## FeTa2Ge2 [Immm]
ML-r2SCAN results
plasma frequency: 2.87 eV

## TiNiPtAl [F-43m]
ML-r2SCAN results
plasma frequency: 3.90 eV

## TaO [P-6m2]
ML-r2SCAN results
plasma frequency: 6.89 eV

## Y2BC [C2/m]
ML-r2SCAN results
plasma frequency: 2.71 eV

## ZnIn2Sc5 [I4/mcm]
ML-r2SCAN results
plasma frequency: 1.86 eV

## FeB [R-3m]
ML-r2SCAN results
plasma frequency: 3.22 eV

## IrLaPC [P4/nmm]
ML-r2SCAN results
plasma frequency: 3.59 eV

## Sr2Mn2PtGe3 [C2]
ML-r2SCAN results
plasma frequency: 1.90 eV

## Fe9V2Zr [R-3m]
ML-r2SCAN results
plasma frequency: 2.92 eV

## Rh3Ir6Sn12Ni3Ca2Ba4 [P-4m2]
ML-r2SCAN results
plasma frequency: 3.01 eV

## MoTi5N6 [C2/m]
ML-r2SCAN results
plasma frequency: 5.57 eV

## Sn3Al2La3 [Cmcm]
ML-r2SCAN results
plasma frequency: 2.16 eV